{"formula": "Mo2Ir3AlGa4", "sg": "Imma", "xc": "ML-r²SCAN", "imaginary part of the interband dielectric function at 5 eV": 9.5}
{"formula": "LaIr2Ag3", "sg": "Cmcm", "xc": "ML-r²SCAN", "imaginary part of the interband dielectric function at 5 eV": 6.79}
{"formula": "Ta4Mn7V6Ni11", "sg": "R-3m", "xc": "ML-r²SCAN", "imaginary part of the interband dielectric function at 5 eV": 9.3}
{"formula": "Y7InN7", "sg": "P4/nmm", "xc": "ML-r²SCAN", "imaginary part of the interband dielectric function at 5 eV": 5.27}
{"formula": "Hf8Al3NiPt12", "sg": "I4/mmm", "xc": "ML-r²SCAN", "imaginary part of the interband dielectric function at 5 eV": 12.0}
{"formula": "Ca10La3Hf3Ir2Au22", "sg": "P4/mmm", "xc": "ML-r²SCAN", "imaginary part of the interband dielectric function at 5 eV": 6.53}
{"formula": "Sn2SbTe", "sg": "P4/mmm", "xc": "ML-r²SCAN", "imaginary part of the interband dielectric function at 5 eV": 2.37}
{"formula": "Sr5BiS4", "sg": "Pnma", "xc": "ML-r2SCAN+rVV10", "imaginary part of the interband dielectric function at 5 eV": 5.14}